Estimated by a model fitted to DFT

Q: What does ML-predicted r²SCAN+rVV10 give for Co$_2$MnGa(110) on a CoPt(100) substrate?
A: The interface separation energy is 4.36 J m-2.

Q: What does ML-predicted r²SCAN+rVV10 give for Hf(0001) on a TaNi$_2$(001) substrate?
A: The interface separation energy is 4.79 J m-2.

Q: What does ML-predicted r²SCAN+rVV10 give for Pm-3m VRh3(100) on I41md NbAs(001)?
A: The interface separation energy is 4.81 J m-2.

Task: estimate the ML-predicted r²SCAN+rVV10 result for Pnma YFeO3(110) on P42/mnm MgF2(101).
Answer: interface separation energy 1.5 J m-2

Q: What does ML-predicted r²SCAN+rVV10 give for Cu(110) on a monoclinic BiVO$_4$(010) substrate (remark: this method failed a lab check: work of separation)?
A: The interface separation energy is 1.25 J m-2.

Q: What does ML-predicted r²SCAN+rVV10 give for Ti(0001)/Ca-terminated CaZrO$_3$(010) (remark: this method failed a lab check: a work of adhesion's change between two substrates)?
A: The work of interfacial separation per unit area is 1.81 J m-2.

Task: estimate the ML-predicted r²SCAN+rVV10 result for CoPt(001) on a NdRhO$_3$(100) substrate (remark: this method failed a lab check: work of separation).
Answer: interface separation energy 3.25 J m-2

Q: What does ML-predicted r²SCAN+rVV10 give for Pnma Nb2C(201) on Pna21 ZnSiN2(100) (remark: this method failed a lab check: work of separation)?
A: The interface separation energy is 2.92 J m-2.

Q: What does ML-predicted r²SCAN+rVV10 give for I4/mcm TiSb2(101) on Fm-3m GdSb(100)?
A: The interface separation energy is 1.43 J m-2.

Q: What does ML-predicted r²SCAN+rVV10 give for Ti$_6$Ge$_5$(011) on a SnSe(100) (Pnma) substrate (remark: this method failed a lab check: work of separation)?
A: The interface separation energy is 1.77 J m-2.

Task: estimate the ML-predicted r²SCAN+rVV10 result for Nb(110)/Re-terminated ReB$_2$(0001) (remark: this method has passed no lab check, and failed one on pairs that react).
Answer: work of interfacial separation per unit area 5.42 J m-2

Q: What does ML-predicted r²SCAN+rVV10 give for WTe$_2$(001) on a MgPd(110) substrate?
A: The interface separation energy is 0.99 J m-2.

Q: What does ML-predicted r²SCAN+rVV10 give for Al(111) on a Bi$_2$Te$_2$S(0001) substrate (remark: this method failed a lab check: work of separation)?
A: The interface separation energy is 0.44 J m-2.

Task: estimate the ML-predicted r²SCAN+rVV10 result for BaPd(010) on a WSi$_2$(101) substrate.
Answer: interface separation energy 1.68 J m-2

Q: What does ML-predicted r²SCAN+rVV10 give for HfH$_2$(112) on a Fe$_2$B(001) substrate?
A: The interface separation energy is 2.98 J m-2.

Q: What does ML-predicted r²SCAN+rVV10 give for Ti$_3$SiC$_2$(0001) on a NdMg$_2$(111) substrate?
A: The interface separation energy is 3.3 J m-2.

Q: What does ML-predicted r²SCAN+rVV10 give for Ti$_2$AlC(0001) on a CdZnTe$_2$(100) [zincblende (110)] substrate (remark: this method failed a lab check: work of separation)?
A: The interface separation energy is 2.37 J m-2.

Task: estimate the ML-predicted r²SCAN+rVV10 result for R-3m Sr2NI(0001) on Immm CsO(011).
Answer: interface separation energy 0.22 J m-2

Task: estimate the ML-predicted r²SCAN+rVV10 result for CuAlSe$_2$(101) on a Nb$_2$O$_5$(111) substrate.
Answer: interface separation energy 0.5 J m-2

Q: What does ML-predicted r²SCAN+rVV10 give for Fd-3m MgSc2S4(100) on C2221 Y3TaO7(010)?
A: The interface separation energy is 1.93 J m-2.

Task: estimate the ML-predicted r²SCAN+rVV10 result for Ti(0001) on a Nd$_2$O$_2$Se(0001) substrate (remark: this method failed a lab check: work of separation).
Answer: interface separation energy 2.3 J m-2

Task: estimate the ML-predicted r²SCAN+rVV10 result for LuIr$_2$(110) on a PdSb$_2$(110) substrate.
Answer: interface separation energy 3.44 J m-2

Q: What does ML-predicted r²SCAN+rVV10 give for Rh(111) on a Li$_3$Sb(100) substrate (remark: this method failed a lab check: work of separation)?
A: The interface separation energy is 2.32 J m-2.

Q: What does ML-predicted r²SCAN+rVV10 give for Ti$_3$AlN(110) on a TiRe(100) substrate?
A: The interface separation energy is 5.92 J m-2.